{"formula": "Ba2InSbO6", "sg": "Fm-3m", "case": "interstitial Zn, in the growth that favours it most", "xc": "ML-r²SCAN with HSE06 band edges", "remark": "further charges may be stable", "formation energy with Fermi level in mid gap [eV]": 1.12}
{"formula": "GaAs0.75P0.0625Sb0.1875/Zn0.1875Cd0.8125S0.6875Se0.3125 interface, pseudomorphic on In0.9375Al0.0625P(001)", "xc": "ML-HSE06 + spin-orbit coupling", "remark": "this method failed a lab check", "hole barrier from the first layer into the second [eV]": 1.41}
{"formula": "Rh3PdSn4", "sg": "Pm", "xc": "ML-DFT (r2SCAN)", "bulk modulus [GPa]": 131}
{"formula": "Li2CO3(001) (zabuyelite type)–Re(0001) interface", "xc": "ML-r²SCAN+rVV10 with HSE06 band edges", "electron barrier [eV]": 3.92}
{"formula": "Zn0.1875Cd0.125Mg0.6875Se/InP on Zn0.25Cd0.75Se(001)", "xc": "ML-HSE06 + spin-orbit coupling", "remark": "this method failed a lab check", "electron barrier from the first layer into the second [eV]": -0.57}
{"formula": "marcasite-type CuSe2(101) deposited on rhombohedral GaF3(01-12)", "xc": "ML-r²SCAN+rVV10", "remark": "this method failed a lab check", "work of separation [J/m²]": 0.30}
{"formula": "SrP2O6", "sg": "P-31m", "case": "(0001) surface, from the bulk band edges", "xc": "ML-hybrid DFT (HSE06)", "ionization energy [eV]": 4.67}
{"formula": "Sc3Co2Ga9", "sg": "Immm", "xc": "ML-DFT (r2SCAN)", "energy of formation [eV/atom]": -0.48}
{"formula": "Be15CoO16", "sg": "Cm", "xc": "ML-hybrid DFT (HSE06)", "predicted band gap [eV]": 5.25}
{"formula": "InAlP (31.25% In)/GaP interface, pseudomorphic on GaAs(001)", "xc": "ML-HSE06 + spin-orbit coupling", "remark": "this method failed a lab check", "electron barrier from the first layer into the second [eV]": 0.03}
{"formula": "Y2CoVN4", "sg": "Pmmm", "xc": "ML-DFT (r2SCAN)", "predicted band gap [eV]": 0.00}
{"formula": "Sr2Tb2Mn5P7Rh15", "sg": "P-1", "xc": "ML-DFT (r2SCAN)", "remark": "4f levels left out", "predicted band gap [eV]": 0.00}
{"formula": "C8H9N3S", "sg": "P21", "xc": "ML-r²SCAN+rVV10", "hole mass [m_e]": 6.9}
{"formula": "a-ZrO2 with an AuW overlayer", "xc": "ML-DFT (r2SCAN)", "remark": "a learned potential made the glass; this method failed a lab check", "effective work function [eV]": 4.38}
{"formula": "melt-quenched amorphous GeSbTeSe (atomic ratio Ge:Sb:Te:Se = 13:27:45:15)", "xc": "ML-r²SCAN+rVV10", "remark": "a learned potential made the glass", "Young's modulus [GPa]": 20.8}
{"formula": "amorphous La96Co4 oxide", "xc": "ML-hybrid DFT (HSE06)", "remark": "a learned potential made the glass", "predicted gap with tail states [eV]": 4.51}